# Output of a DFT surrogate

Mg2LaGe (space group P4/mmm), neutral point defect V_Mg, in the magnesium-rich limit by ML-DFT (r2SCAN) => defect formation energy 0.71 eV
Zn4SeS3 (space group P-43m), neutral point defect V_S, in the sulfur-rich limit by ML-r²SCAN+rVV10 => defect formation energy 4.08 eV
InTlO4H2 (space group R-3m), neutral point defect V_Tl, in the thallium-rich limit by ML-r²SCAN+rVV10 => defect formation energy 6.11 eV
Zn7Ca4Ge6 (space group C2/m), neutral point defect V_Ge, in the germanium-rich limit by ML-DFT (r2SCAN) => defect formation energy 1.02 eV
CaMgPd3O8 (space group R-3m), neutral O vacancy, O-rich by ML-DFT (r2SCAN) => defect formation energy 1.90 eV
CrFeScO4 (space group Imma), neutral point defect V_O, in the oxygen-rich limit by ML-r²SCAN+U => defect formation energy 5.83 eV
PbZnCu2O4 (space group I-4), neutral point defect V_Cu, in the copper-rich limit by ML-DFT (r2SCAN) => defect formation energy 0.53 eV
InRhLi2 (space group F-43m), neutral point defect V_Rh, in the rhodium-rich limit by ML-DFT (r2SCAN) => defect formation energy 1.02 eV
PtNi4V (space group F-43m), neutral point defect Vac_V, in the vanadium-rich limit by ML-DFT (r2SCAN) => defect formation energy 2.70 eV
Rh5NiTa2 (space group Pbam), neutral point defect V_Ni, in the nickel-rich limit by ML-DFT (r2SCAN) => defect formation energy 2.19 eV
Y4AsTe3 (space group Pm-3m), neutral point defect V_Te, in the tellurium-rich limit by ML-DFT (r2SCAN) => defect formation energy 3.69 eV
InSr3LiSb2Se2 (space group P2/m), neutral point defect V_Se, in the selenium-rich limit by ML-r²SCANh => defect formation energy 5.15 eV